Estimated by a model fitted to DFT

Calculations on an extra Mn atom between lattice sites and a single Co interstitial on neighbouring sites in bixbyite In2O3 with surrogate HSE06 (remark: shallow levels aren't counted) yield a transition level above valence band (+5/+4) of 0.69 eV.

With surrogate HSE06, we obtain for P_int^+3 in HfO2 (monoclinic) a migration barrier of 2.83 eV.

Calculations on P on O moving with a neighbouring V_O in the -1 charge state in HfSiO4 (I41/amd) (zircon-type) with ML-r2SCAN yield a migration barrier of 3.94 eV.

With ML-estimated r2SCAN, we obtain for the -3 state of interstitial N in β-Ga2O3 an energy barrier for diffusion (excluding formation) of 1.47 eV.